Estimates for ideal, clean interfaces

bct In (110)/hexagonal Nb2GaC (10-10) interface; ML-predicted r²SCAN+rVV10; work of separation: 1.69 J/m²
hexagonal TiSe (10-10)/body-centered cubic K (110) interface; ML-predicted r²SCAN+rVV10; work of separation: 0.62 J/m²
body-centered cubic Na (100)/orthorhombic ScGe (001) interface; ML-predicted r²SCAN+rVV10; work of separation: 0.79 J/m²
Cmcm ZrSi(010) on P63/mmc ZrNi3(10-10); ML-predicted r²SCAN+rVV10; work of separation: 4.11 J/m²
Cmcm HfSi2(010) on P63/mmc LiO(11-20); ML-predicted r²SCAN+rVV10 (remark: this method failed a lab check: work of separation); work of separation: 5.54 J/m²
monoclinic ZrSe3 (001)/cubic LaN (100) interface; ML-predicted r²SCAN+rVV10; work of separation: 0.87 J/m²
orthorhombic ZnGeN2 (100)/TiO2 (110) (P42/mnm) interface; ML-predicted r²SCAN+rVV10; work of separation: 1.4 J/m²
cubic AcH2 (111)/tetragonal Cu2S (100) interface; ML-predicted r²SCAN+rVV10 (remark: this method failed a lab check: work of separation); work of separation: 2.01 J/m²
1T-PtTe2 (0001)/β-Li3Sb (111) interface; ML-predicted r²SCAN+rVV10 (remark: this method failed a lab check: work of separation); work of separation: 0.61 J/m²
interface between Ba (110) and rutile-type GeO2 (110); ML-predicted r²SCAN+rVV10 (remark: this method failed a lab check: a work of adhesion's change between two substrates); work of separation: 2.08 J/m²
tetragonal CuMnAs (001)/monoclinic Cu2GeSe3 (010) interface; ML-predicted r²SCAN+rVV10 (remark: this method failed a lab check: work of separation); work of separation: 1.79 J/m²
β-Co (111)/cubic Laves phase MgCu2 (111) interface; ML-predicted r²SCAN+rVV10; work of separation: 3.61 J/m²
hexagonal Ru (0001)/tetragonal SmSF (001) interface; ML-predicted r²SCAN+rVV10 (remark: this method failed a lab check: work of separation); work of separation: 1.95 J/m²
hexagonal La10Si8O3 (10-10)/tetragonal Sr3SiO5 (110) interface; ML-predicted r²SCAN+rVV10 (remark: this method failed a lab check: work of separation); work of separation: 1.23 J/m²
P63/mmc Nb2GaC(0001) on Pa-3 RuTe2(100); ML-predicted r²SCAN+rVV10 (remark: this method failed a lab check: work of separation); work of separation: 2.83 J/m²
Pm-3m LuMg(110) on Fm-3m LaMg3(111); ML-predicted r²SCAN+rVV10; work of separation: 1.82 J/m²